# A fitted model's guesses for materials that may not exist (not simulated directly)

[an ML model of a dielectric-dependent hybrid + spin-orbit coupling] junction between BaTiO3 and LaGa0.25Sc0.75O3, strained to LaScO3 (001) (remark: this method failed a lab check): barrier height for electrons going from BaTiO3 to LaGa0.25Sc0.75O3 = 2.92 eV
[an ML model of a dielectric-dependent hybrid + spin-orbit coupling] junction between PbTiO3 and K0.5Na0.5NbO3, strained to Y0.5Bi0.5Sc0.5Lu0.5O3 (001) (remark: this method failed a lab check): barrier height for electrons going from PbTiO3 to K0.5Na0.5NbO3 = -0.36 eV
[an ML model of a dielectric-dependent hybrid + spin-orbit coupling] junction between Ca0.5Pb0.5HfO3 and LaSc0.75Y0.25O3, strained to SrHfO3 (001) (remark: this method failed a lab check): barrier height for electrons going from Ca0.5Pb0.5HfO3 to LaSc0.75Y0.25O3 = 0.93 eV
[an ML model of a dielectric-dependent hybrid + spin-orbit coupling] junction between LaAl0.25Sc0.75O3 and SrSnO3, strained to Ba0.5Pb0.5TiO3 (001) (remark: this method failed a lab check): barrier height for electrons going from LaAl0.25Sc0.75O3 to SrSnO3 = -2.55 eV
[an ML model of a dielectric-dependent hybrid + spin-orbit coupling] junction between La0.5Bi0.5LuO3 and KTaO3, strained to Ba0.5Pb0.5SnO3 (001) (remark: this method failed a lab check): barrier height for electrons going from La0.5Bi0.5LuO3 to KTaO3 = -1.18 eV
[an ML model of a dielectric-dependent hybrid + spin-orbit coupling] KTa0.75Sb0.25O3/K0.5Ag0.5TaO3 on PbSnO3(001) (remark: this method failed a lab check): barrier height for electrons going from KTa0.75Sb0.25O3 to K0.5Ag0.5TaO3 = -0.01 eV
[an ML model of a dielectric-dependent hybrid + spin-orbit coupling] junction between NaSbO3 and SrZrO3, strained to SrSnO3 (001) (remark: this method failed a lab check): barrier height for electrons going from NaSbO3 to SrZrO3 = 3.21 eV
[an ML model of a dielectric-dependent hybrid + spin-orbit coupling] junction between KTa0.25Sb0.75O3 and Ca0.5Pb0.5Hf0.25Ge0.75O3, strained to LaGaSe3 (001) (remark: this method failed a lab check): barrier height for electrons going from KTa0.25Sb0.75O3 to Ca0.5Pb0.5Hf0.25Ge0.75O3 = 1.87 eV
[an ML model of a dielectric-dependent hybrid + spin-orbit coupling] junction between β-Al0.25In0.25Ga1.5O3 and β-Al1.25In0.5Ga0.25O3, strained to β-Al0.25In0.25Ga1.5O3 (010) (remark: this method failed a lab check): barrier height for electrons going from β-Al0.25In0.25Ga1.5O3 to β-Al1.25In0.5Ga0.25O3 = 0.42 eV
[an ML model of a dielectric-dependent hybrid + spin-orbit coupling] junction between β-Al1.5In0.25Ga0.25O3 and β-AlIn0.25Ga0.75O3, strained to β-Ga2O3 (−201) (remark: this method failed a lab check): barrier height for electrons going from β-Al1.5In0.25Ga0.25O3 to β-AlIn0.25Ga0.75O3 = -0.37 eV
[an ML model of a dielectric-dependent hybrid + spin-orbit coupling] junction between PbHf0.75Sn0.25O3 and Ba0.5Sr0.5TiO3, strained to KTaO3 (001) (remark: this method failed a lab check): barrier height for electrons going from PbHf0.75Sn0.25O3 to Ba0.5Sr0.5TiO3 = -0.28 eV
[an ML model of a dielectric-dependent hybrid + spin-orbit coupling] AgNbO3/BaSn0.5Ge0.5O3 on BaTi0.25Ge0.75O3(001) (remark: this method failed a lab check): barrier height for electrons going from AgNbO3 to BaSn0.5Ge0.5O3 = -1.10 eV
[an ML model of a dielectric-dependent hybrid + spin-orbit coupling] junction between KNb0.5Sb0.5O3 and AgNbO3, strained to KTaO3 (001) (remark: this method failed a lab check): barrier height for electrons going from KNb0.5Sb0.5O3 to AgNbO3 = -1.16 eV
[an ML model of a dielectric-dependent hybrid + spin-orbit coupling] junction between NaTa0.75Sb0.25O3 and AgNbO3, strained to LaAlO3 (001) (remark: this method failed a lab check): barrier height for electrons going from NaTa0.75Sb0.25O3 to AgNbO3 = -1.30 eV
[an ML model of a dielectric-dependent hybrid + spin-orbit coupling] β-Al0.25In0.5Ga1.25O3/β-Al0.25Ga1.75O3 on β-Al0.25Ga1.75O3(010) (remark: this method failed a lab check): barrier height for electrons going from β-Al0.25In0.5Ga1.25O3 to β-Al0.25Ga1.75O3 = 0.59 eV
[an ML model of a dielectric-dependent hybrid + spin-orbit coupling] La0.5Bi0.5Al0.25Sc0.75O3/KTaO3 on LaAl0.75Ga0.25O3(001) (remark: this method failed a lab check): barrier height for electrons going from La0.5Bi0.5Al0.25Sc0.75O3 to KTaO3 = -1.03 eV